Surrogate-model predictions

ML-hybrid DFT (HSE06) gives interstitial iron (Feᵢ) diffusion in Al₂O₃ (aluminium oxide) in C2/m (θ-phase, q=0) a migration barrier of 0.14 eV.
ML-estimated hybrid DFT (HSE06) gives a vacancy–potassium defect pair (v_Si–Kᵢ) in 4H-carborundum in P6₃mc a complex binding energy (Fermi energy at mid-gap, positive means attraction) of 2 eV.
ML-predicted hybrid DFT (HSE06) gives interstitial tin (Snᵢ) diffusion in WS₂ (tungsten(IV) sulfide) in P6₃/mmc (bulk 2H, q=+2) a migration barrier of 1.42 eV.
ML-hybrid DFT (HSE06) gives an yttrium–nitrogen defect pair (Y_In–Nᵢ) in c-indium sesquioxide (remark: shallow levels aren't counted) an E(+1/0) - E_VBM of 1.99 eV.
estimated hybrid DFT (HSE06) gives an aluminum–iron defect pair (Al_C–Feᵢ) in C (carbon) in Fd3̄m (remark: shallow levels aren't counted) an E(0/-1) - E_VBM of 4.7 eV.
ML-estimated hybrid DFT (HSE06) predicts that the complex formed by carbon at an interstitial site and vanadium at an interstitial site in monoclinic gallia has a complex binding energy (Fermi energy at the conduction band edge, positive means attraction) of 1.11 eV.
ML-predicted hybrid DFT (HSE06) gives an arsenic–boron defect pair (As_Si–B_Si) in diamond cubic elemental silicon in Fd3̄m a complex binding energy ((As_Si-B_Si)⁰ formed from As_Si⁺¹ + B_Si⁻¹, positive means attraction) of 0.37 eV.
estimated hybrid DFT (HSE06) gives a tantalum–potassium defect pair (Ta_Si–Kᵢ) in zircon-type hafnium(IV) silicate a complex binding energy ((Ta_Si-Kᵢ)⁺² formed from Ta_Si⁺¹ + Kᵢ⁺¹, positive means attraction) of -0.14 eV.
surrogate DFT (r2SCAN) gives interstitial gold (Auᵢ) diffusion in BN (boron nitride) in P6₃/mmc (hexagonal, q=0) a migration barrier of 0.19 eV.
ML-hybrid DFT (HSE06) gives Sc on Al's site next to interstitial Cl in zinc-blende AlAs in F-43m a complex binding energy (Fermi energy at mid-gap, positive means attraction) of 0.37 eV.
ML-hybrid DFT (HSE06) gives an iron–hafnium defect pair (Fe_Ga–Hf_Ga) in wurtzite gallium mononitride in P6₃mc (remark: shallow levels aren't counted) an E(+1/0) - E_VBM of 2.14 eV.
ML-hybrid DFT (HSE06) gives a barium–hafnium defect pair (Ba_Zr–Hf_Zr) in monoclinic zirconium oxide in P2₁/c a complex binding energy (Fermi level at the host's own trapped hole's level, positive means attraction) of -0.06 eV.
surrogate hybrid DFT (HSE06) predicts that a carbon–hydrogen defect pair (Cᵢ–Hᵢ) in anatase titanium(IV) oxide has a complex binding energy (Fermi energy at mid-gap, positive means attraction) of -0.09 eV.
ML-predicted hybrid DFT (HSE06) predicts that a phosphorus–vacancy defect pair (P_Ga–v_As) in zinc-blende gallium monoarsenide has a complex binding energy (Fermi energy at the valence band edge, positive means attraction) of -0.18 eV.
surrogate hybrid DFT (HSE06) predicts that an indium–nickel defect pair (In_Cu–Niᵢ) in cuprite dicopper oxide has a complex binding energy ((In_Cu-Niᵢ)⁺¹ formed from In_Cu⁺¹ + Niᵢ⁰, positive means attraction) of 0.1 eV.
surrogate hybrid DFT (HSE06) gives a barium–sodium defect pair (Ba_Zn–Na_In) in InGaZnO₄ (indium gallium zinc oxide) in P2/m (ordered alloy) (remark: shallow levels aren't counted) an E(-1/-2) - E_VBM of 1.23 eV.
ML-hybrid DFT (HSE06) predicts that interstitial vanadium diffusion in ordered Si₀.₅Ge₀.₅ in F4̄3m (ordered zinc-blende, q=+1) has a migration barrier of 1.14 eV.
surrogate DFT (r2SCAN) gives interstitial antimony (Sbᵢ) diffusion in MgO (magnesium monoxide) in Fm3̄m (rock-salt, q=+3) a migration barrier of 2.27 eV.
estimated hybrid DFT (HSE06) predicts that a manganese–titanium defect pair (Mn_Zr–Ti_Zr) in ordered Hf₀.₅Zr₀.₅O₂ in Pc (ordered alloy) (remark: shallow levels aren't counted) has an E(-1/-2) - E_VBM of 2.79 eV.
ML-predicted hybrid DFT (HSE06) predicts that a nitrogen–vacancy defect pair (N_O–v_Hf) in monoclinic hafnium dioxide (remark: shallow levels aren't counted) has an E(+1/-2) - E_VBM of 2.68 eV.
ML-estimated hybrid DFT (HSE06) predicts that Ga on P's site next to interstitial H in zinc-blende InP in F-43m (remark: shallow levels aren't counted) has an E(+2/+1) - E_VBM of 0.07 eV.
ML-hybrid DFT (HSE06) predicts that W migration by the interstitial mechanism in ZnTe in F-43m (zinc-blende, charge +1) has a migration barrier of 0.73 eV.
ML-predicted DFT (r2SCAN) gives vacancy-assisted diffusion of substitutional carbon on nickel sites in NiSi₂ (nickel disilicide) in Fm3̄m (fluorite-type) a migration barrier of 2.63 eV.
ML-predicted hybrid DFT (HSE06) gives Cl on S's site next to interstitial Cu in 2H-MoS2 in P63/mmc a complex binding energy ((Cl_S-Cuᵢ)⁺² formed from Cl_S⁺¹ + Cuᵢ⁺¹, positive means attraction) of -0.35 eV.